A fitted model's guesses for possibly hypothetical materials (not first-principles results)

ML-r²SCAN+rVV10 predicts that melt-quenched amorphous In2O3-Ga2O3-GeO2 (molar ratio 48.2:30.4:21.4) (remark: a learned potential made the glass) has an average nearest-neighbor bond length of 2.040 Å.

ML-r²SCAN+rVV10 predicts that melt-quenched amorphous In44Te29Ge27 (remark: a learned potential made the glass) has an average nearest-neighbor bond length of 2.776 Å.

ML-r²SCAN+rVV10 predicts that melt-quenched amorphous Ge43Si29Te28 (remark: a learned potential made the glass) has an average nearest-neighbor bond length of 2.502 Å.

ML-DFT (r2SCAN) predicts that a-Ca68Ti19Cu13 (remark: a learned potential made the glass) has an average nearest-neighbor bond length of 3.532 Å.

ML-r²SCAN+rVV10 gives amorphous B32Si26Hf23Ti19 oxide (remark: a learned potential made the glass) an average nearest-neighbor bond length of 1.776 Å.

ML-r²SCAN+rVV10 predicts that melt-quenched amorphous TiO2-Ta2O5-Lu2O3 (molar ratio 57.1:21.4:21.4) (remark: a learned potential made the glass) has an average nearest-neighbor bond length of 2.054 Å.

ML-r²SCAN+rVV10 predicts that melt-quenched amorphous Si0.79Ti0.21O1.48N0.35 (remark: a learned potential made the glass) has an average nearest-neighbor bond length of 1.721 Å.

ML-r²SCAN+rVV10 gives amorphous Sb19Se81 (remark: a learned potential made the glass) an average nearest-neighbor bond length of 2.516 Å.